Estimated by a model fitted to DFT

cubic C in Fd3̄m, no. 227, beryllium in an interstitial position paired with a substitutional selenium dopant by estimated HSE (remark: shallow levels aren't counted) => transition level above valence band (+3/+2) 0.45 eV
4H-SiC, vanadium in an interstitial position paired with a beryllium-for-carbon substitution by ML-HSE (remark: shallow levels aren't counted) => transition level above valence band (+3/+2) 0.02 eV
2H-WS₂, copper in an interstitial position paired with the tungsten vacancy by ML-predicted HSE (remark: shallow levels aren't counted) => transition level above valence band (-2/-3) 1.5 eV
monoclinic ZrO₂ in P2₁/c, no. 14, silicon-for-zirconium substitution paired with a phosphorus-for-oxygen substitution by ML-estimated HSE (remark: shallow levels aren't counted) => transition level above valence band (+7/+5) 1.23 eV
cubic BAs in F-43m, La on B's site next to a vacancy of As by ML-estimated HSE (remark: shallow levels aren't counted) => transition level above valence band (0/-1) 1.1 eV
bixbyite Y₂O₃, lanthanum-for-yttrium substitution paired with a hafnium-for-yttrium substitution by ML-estimated HSE (remark: shallow levels aren't counted) => transition level above valence band (0/-1) 5.42 eV
Cu2O in Pn-3m, Sn on Cu's site next to Y on Cu's site by ML-HSE (remark: shallow levels aren't counted) => transition level above valence band (+3/+2) 0.52 eV
sapphire (Al₂O₃), titanium-for-aluminum substitution paired with a beryllium-for-aluminum substitution by surrogate HSE (remark: shallow levels aren't counted) => transition level above valence band (0/-1) 4.63 eV
ZnO, chromium in an interstitial position paired with a germanium-for-zinc substitution by ML-HSE (remark: shallow levels aren't counted) => transition level above valence band (+1/0) 2.45 eV
AlN, scandium-for-aluminum substitution paired with a beryllium-for-aluminum substitution by ML-HSE (remark: shallow levels aren't counted) => transition level above valence band (0/-1) 1.04 eV
baddeleyite-type HfO₂, silicon-for-hafnium substitution paired with a selenium-for-oxygen substitution by surrogate HSE (remark: shallow levels aren't counted) => transition level above valence band (+8/+6) 0.31 eV
α-quartz SiO2 in P3221, K on Si's site next to interstitial K by estimated HSE (remark: shallow levels aren't counted) => transition level above valence band (+1/0) 0.99 eV
GaN, manganese in an interstitial position paired with a tantalum-for-gallium substitution by ML-HSE (remark: shallow levels aren't counted) => transition level above valence band (+4/+3) 0.76 eV
MgO, chromium in an interstitial position paired with the oxygen vacancy by ML-HSE (remark: shallow levels aren't counted) => transition level above valence band (+1/0) 5.03 eV
beta-Ga₂O₃, sodium-for-gallium substitution paired with a nitrogen-for-oxygen substitution by ML-estimated HSE (remark: shallow levels aren't counted) => transition level above valence band (0/-1) 2.34 eV
alpha-BeO, lanthanum-for-beryllium substitution paired with an iron-for-beryllium substitution by ML-HSE (remark: shallow levels aren't counted) => transition level above valence band (0/-1) 7.41 eV
zircon (ZrSiO₄), zinc-for-zirconium substitution paired with a carbon-for-zirconium substitution by ML-predicted HSE (remark: shallow levels aren't counted) => transition level above valence band (0/-1) 1.22 eV
hafnon (HfSiO₄), yttrium-for-hafnium substitution paired with an iron-for-silicon substitution by ML-HSE (remark: shallow levels aren't counted) => transition level above valence band (+1/0) 0.86 eV
Si, sodium in an interstitial position paired with a substitutional strontium dopant by ML-HSE (remark: shallow levels aren't counted) => transition level above valence band (+2/+1) 0.03 eV
GaP, copper in an interstitial position paired with copper in an interstitial position by ML-predicted HSE (remark: shallow levels aren't counted) => transition level above valence band (+2/0) 1.37 eV
zinc-blende InP in F-43m, As on In's site next to interstitial F by ML-HSE (remark: shallow levels aren't counted) => transition level above valence band (0/-1) 1.09 eV
ceria (CeO₂) in Fm3̄m, no. 225, sodium in an interstitial position paired with a calcium-for-cerium substitution by ML-HSE (remark: shallow levels aren't counted) => transition level above valence band (+1/-1) 0.87 eV
h-BN in P63/mmc, Mg on B's site next to Na on B's site by ML-estimated HSE (remark: shallow levels aren't counted) => transition level above valence band (-2/-3) 4.31 eV
ZnSe, tin-for-zinc substitution paired with a tin-for-zinc substitution by ML-predicted HSE (remark: shallow levels aren't counted) => transition level above valence band (+2/0) 1.63 eV